Ti(101̄0)/ScAlN₂(100) [wurtzite (11-20)] contact by ML-r2SCAN+rVV10 with HSE06 band edges (remark: this method failed a lab check) → p-type Schottky barrier 2.79 eV
Fm-3m Pb(111) on Pnma Ca3AsN(001), fit 2 by ML-r2SCAN+rVV10 with HSE06 band edges (remark: this method failed a lab check) → p-type Schottky barrier 0.45 eV
Ta₂Ni(110)/monoclinic HfO₂(111̄) contact by ML-r2SCAN+rVV10 with HSE06 band edges (remark: this method failed a lab check) → p-type Schottky barrier 4.33 eV
Nb₅Se₄(110)/ferroelectric orthorhombic ZrO₂(110) contact, coincidence cell 2 by ML-r2SCAN+rVV10 with HSE06 band edges (remark: this method failed a lab check) → p-type Schottky barrier 3.98 eV
SmRh(111)/SnO₂(110) contact, coincidence cell 2 by ML-r2SCAN+rVV10 with HSE06 band edges (remark: this method failed a lab check; 4f levels left out) → p-type Schottky barrier 3.37 eV
YMg(110)/TlAsS₂(001) contact by ML-r2SCAN+rVV10 with HSE06 band edges (remark: this method failed a lab check) → p-type Schottky barrier 1.19 eV
Pnma NiGe(101) on P43212 Cu2S(101) by ML-r2SCAN+rVV10 with HSE06 band edges (remark: this method failed a lab check) → p-type Schottky barrier 0.82 eV
Cu₆Sn₅(110)/LaSF(001) contact by ML-r2SCAN+rVV10 with HSE06 band edges (remark: this method failed a lab check) → p-type Schottky barrier 2.46 eV
Al(111)/Pr₂O₂S(0001) contact by ML-r2SCAN+rVV10 with HSE06 band edges (remark: this method failed a lab check; 4f levels left out) → p-type Schottky barrier 3.09 eV
RuB₂(110)/Ga₂AsP(001) [zincblende (100)] contact by ML-r2SCAN+rVV10 with HSE06 band edges (remark: this method failed a lab check) → p-type Schottky barrier 0.73 eV
Pt₂Si(101)/GaAs(110) contact by ML-r2SCAN+rVV10 with HSE06 band edges (remark: this method failed a lab check) → p-type Schottky barrier 0.54 eV
MnSb(101̄0)/MgO(100) contact by ML-r2SCAN+rVV10 with HSE06 band edges (remark: this method failed a lab check) → p-type Schottky barrier 1.99 eV
Ir(100)/PtP₂(110) contact by ML-r2SCAN+rVV10 with HSE06 band edges (remark: this method failed a lab check) → p-type Schottky barrier 0.71 eV
W₂C(010)/SnO₂(110) contact by ML-r2SCAN+rVV10 with HSE06 band edges (remark: this method failed a lab check) → p-type Schottky barrier 3.15 eV
P-6m2 MoC(11-20) on Pnma LaInO3(110) by ML-r2SCAN+rVV10 with HSE06 band edges (remark: this method failed a lab check) → p-type Schottky barrier 3.13 eV
K(100)/Lu₂Si₂O₇(110) contact by ML-r2SCAN+rVV10 with HSE06 band edges (remark: this method failed a lab check) → p-type Schottky barrier 5.72 eV
PtSb(101̄1)/LiRhO₂(0001) contact by ML-r2SCAN+rVV10 with HSE06 band edges (remark: this method failed a lab check) → p-type Schottky barrier 1.48 eV
P6/mmm ZrB2(0001) on Pmn21 Cu2MgSiSe4(010) by ML-r2SCAN+rVV10 with HSE06 band edges (remark: this method failed a lab check) → p-type Schottky barrier 1.11 eV
Pt₂Te₃(0001)/SiC₂N₄(100) contact by ML-r2SCAN+rVV10 with HSE06 band edges (remark: this method failed a lab check) → p-type Schottky barrier 2.27 eV
HoHg(100)/CdCN₂(011̄2) contact, coincidence cell 2 by ML-r2SCAN+rVV10 with HSE06 band edges (remark: this method failed a lab check; 4f levels left out) → p-type Schottky barrier 2.44 eV
YB₂(101̄1)/HfSiO₄(101) contact, coincidence cell 2 by ML-r2SCAN+rVV10 with HSE06 band edges (remark: this method failed a lab check) → p-type Schottky barrier 4.76 eV
V₃Ge(100)/BAs(110) contact by ML-r2SCAN+rVV10 with HSE06 band edges (remark: this method failed a lab check) → p-type Schottky barrier 0.48 eV
Fm-3m VN(100) on I4mm Pb2ZrTiO6(110) [perovskite (100)] by ML-r2SCAN+rVV10 with HSE06 band edges (remark: this method failed a lab check) → p-type Schottky barrier 2.79 eV
Au(100)/Bi₂Se₃O₁₀(110) contact by ML-r2SCAN+rVV10 with HSE06 band edges (remark: this method failed a lab check) → p-type Schottky barrier 3.16 eV
NiSi₂(110)/La₂SiO₅(101̄) contact by ML-r2SCAN+rVV10 with HSE06 band edges (remark: this method failed a lab check) → p-type Schottky barrier 3.63 eV
Im-3m Li(100) on I-42d ZnSiAs2(110) by ML-r2SCAN+rVV10 with HSE06 band edges (remark: this method failed a lab check) → p-type Schottky barrier 0.93 eV
NbGa₃(001)/SrN₂O₆(100) contact by ML-r2SCAN+rVV10 with HSE06 band edges (remark: this method failed a lab check) → p-type Schottky barrier 4.79 eV
Ni₃C(011̄2)/YScO₃(100) contact by ML-r2SCAN+rVV10 with HSE06 band edges (remark: this method failed a lab check) → p-type Schottky barrier 3.62 eV
ErSb(100)/Sb₂TeSe₂(0001) contact by ML-r2SCAN+rVV10 with HSE06 band edges (remark: this method failed a lab check; 4f levels left out) → p-type Schottky barrier 0.75 eV
hexagonal Co(0001)/LiBr(100) contact by ML-r2SCAN+rVV10 with HSE06 band edges (remark: this method failed a lab check) → p-type Schottky barrier 3.43 eV
ZrRu(100)/Lu₂Si₂O₇(110) contact, coincidence cell 2 by ML-r2SCAN+rVV10 with HSE06 band edges (remark: this method failed a lab check) → p-type Schottky barrier 5.03 eV
ZrTe(101̄0)/CaMoO₄(001) contact by ML-r2SCAN+rVV10 with HSE06 band edges (remark: this method failed a lab check) → p-type Schottky barrier 3.68 eV